# Estimates from a network trained on simulations for possibly hypothetical materials (not first-principles results)

Calculations on Cr(110) in contact with PtSi(011) with ML-r2SCAN+rVV10 (remark: this method failed a lab check) yield an ideal work of separation of 3.48 J/m². With ML-r2SCAN+rVV10, we obtain for melt-quenched amorphous Hf<sub>0.95</sub>Zr<sub>0.05</sub>O<sub>1.797</sub>N<sub>0.135</sub> (remark: a learned potential made the glass) an energy of formation of -3.58 eV per atom. With ML-DFT (r2SCAN), we obtain for SbB3O6 in P63 an ε<sub>elec</sub> from r2SCAN of 3.34. With ML-r2SCAN+U+rVV10, we obtain for Na2Cu2NiCl6 in C2/m a hole effective mass of 4.4 m₀.